# Properties predicted by machine learning (not calculations)

When Ge26Sb30Te21Se23 glass is calculated with ML-r²SCAN with HSE06's shift (remark: a learned potential made the glass; this method failed a lab check), the predicted Tauc gap energy ET is 0.5 eV.
When a manganese-on-germanium antisite in MnGe3O8 (Immm, #71) (at the chemical potential limit most favorable to the defect) is calculated with ML-r²SCAN with HSE06 band edges (remark: further charges may be stable), the defect formation energy at mid-gap is 0.1 eV.
We ran ML-r²SCAN+rVV10 on HfZnCl6 (P-31c, #163) and found that its effective mass of a hole (m*h) is 5 mₑ.
When TiNBr in bilayer form is calculated with ML-r²SCAN+rVV10 (remark: this method failed a lab check), the interfacial work of separation is 0.25 J m-2.